Values estimated by a neural network for possibly hypothetical materials (not simulated directly).

Formula & Symmetry & Functional & G [GPa] \\
\hline
Rb2PbCl2F4 & Cmc21 & ML-r2SCAN & 7.4 \\
cubic gadolinium disilicate & Fd$\bar{3}$m & ML-r2SCAN & 136 \\
tetragonal Al$_2$CTe & P4$_1$2$_1$2 & ML-r2SCAN+rVV10 & 51 \\
tetragonal Mn$_6$Al$_5$Si$_6$ & I4mm & ML-r2SCAN & 145 \\